Estimates for ideal, clean interfaces

## Ca(111) on Al2O3(100) (β-gallia structure)
surrogate r²SCAN+rVV10 results
remark: this method failed a lab check: a work of adhesion's change between two substrates
reversible work per unit area to separate the interface into two free surfaces: 0.45 J/m^2

## Sn(100) covered by TaN(11-20) (P-6m2)
surrogate r²SCAN+rVV10 results
work per unit area to separate the interface into two free surfaces: 2.55 J/m^2

## TiO2(101) (I4_1/amd) covered by ZrW2(110)
surrogate r²SCAN+rVV10 results
remark: this method failed a lab check: work of separation
work per unit area to separate the interface into two free surfaces: 2.33 J/m^2

## Pnna GeAsSe(001) on I-4 ZnGa2S4(100)
surrogate r²SCAN+rVV10 results
work per unit area to separate the interface into two free surfaces: 0.23 J/m^2